{"formula": "scheelite-type ReNaO4(112) slab", "case": "from the bulk band edges", "xc": "ML-r2SCAN meta-GGA", "ionization energy [eV]": 8.33}
{"formula": "Ca2SnSe4", "sg": "P21/m", "case": "(10-1) surface, from the bulk band edges", "xc": "ML-r2SCAN+rVV10", "ionization energy [eV]": 4.79}
{"formula": "BaCaZnSb2", "sg": "Cmc21", "case": "(100) surface, from the bulk band edges", "xc": "ML-r2SCAN+rVV10", "ionization energy [eV]": 3.64}
{"formula": "Na2Mg2ZnSe4", "sg": "P-1", "case": "(11-2) surface, from the bulk band edges", "xc": "ML-r2SCAN+rVV10", "ionization energy [eV]": 5.42}
{"formula": "strontium indium niobium oxide SrInNbO5", "sg": "C2/c", "case": "(110) surface, from the bulk band edges", "xc": "ML-r2SCAN meta-GGA", "ionization energy [eV]": 6.19}
{"formula": "barium telluride BaTe", "sg": "Fm-3m", "case": "(210) surface, from the bulk band edges", "xc": "ML-HSE06 hybrid DFT", "ionization energy [eV]": 4.78}
{"formula": "CsKLiI3", "sg": "Cmcm", "case": "(010) surface, from the bulk band edges", "xc": "ML-HSE06 hybrid DFT", "ionization energy [eV]": 5.75}
{"formula": "sodium fluoride NaF", "sg": "Fm-3m", "case": "(100) surface, from the bulk band edges", "xc": "ML-HSE06 hybrid DFT", "ionization energy [eV]": 8.29}
{"formula": "actinium bismuth sulfide AcBi3S6", "sg": "P2_1/m", "case": "(102) surface, from the bulk band edges", "xc": "ML-HSE06 hybrid DFT", "ionization energy [eV]": 5.85}
{"formula": "GeB4O8(100) slab", "sg": "C2", "case": "from the bulk band edges", "xc": "ML-r2SCAN+U", "ionization energy [eV]": 9.78}
{"formula": "In3SiF7", "sg": "Pm", "case": "(210) surface, from the bulk band edges", "xc": "ML-HSE06 hybrid DFT", "ionization energy [eV]": 5.65}
{"formula": "Mn2Pb7Si6O21(02-21) slab", "sg": "R32", "case": "from the bulk band edges", "xc": "ML-r2SCAN meta-GGA", "ionization energy [eV]": 5.29}